| compound | space group | case | functional | remark | result |
|---|---|---|---|---|---|
| tetragonal CuAlSe2 (110) covered by cubic HfN (100) | - | - | ML-r2SCAN+rVV10 with HSE06 band edges | this method failed a lab check | Schottky barrier Φn 0.92 eV |
| glassy Ga51Hf41N8 | - | - | ML-r2SCAN | a learned potential made the glass | ΔE_form -0.43 eV per atom |
| Sr(SH)2·2H2O(100) surface | C2/m, no. 12 | from the bulk band edges | ML-r2SCAN+rVV10 | - | E_vac − E_VBM 5.66 eV |
| F3 K1 Sn1 | R3c, no. 161 | - | ML-r2SCAN+rVV10 | without LO-TO splitting | ω_max(Γ) 470 cm^-1 |
| As1 Se1 Te1 | P2_1/c, no. 14 | - | ML-r2SCAN | - | formation energy -0.03 eV per atom |
| Pnnm Pd2B(101) on P212121 As2O5(110), fit 4 | - | - | ML-r2SCAN+rVV10 with HSE06 band edges | this method failed a lab check | Schottky barrier Φn 0.79 eV |
| film of In (101) on Si3N4 (10−10) (α-silicon nitride structure) | - | - | ML-r2SCAN+rVV10 with HSE06 band edges | - | Schottky barrier Φn 3.87 eV |
| Ir2Si on InP(110) | - | - | ML-r2SCAN with HSE06 band edges | this method failed a lab check | Schottky barrier Φn 0.28 eV |
| Al6 Ru6 Sc3 Sr1 V1 | Imm2, no. 44 | - | ML-LDA | - | modulus of rigidity 60 GPa |
| single-layer SnS contacted by Pb (111) | - | - | ML-r2SCAN+rVV10 | - | energy per unit area to separate the interface into unrelaxed slabs 0.47 J m-2 |
| C3 Ir4 Ti2 Zn3 | C2/c, no. 15 | - | ML-r2SCAN | - | compression modulus 224 GPa |
| AuW on amorphous ZrO2 | - | - | ML-r2SCAN | a learned potential made the glass | work per unit area to separate the interface without relaxation 1.12 J m-2 |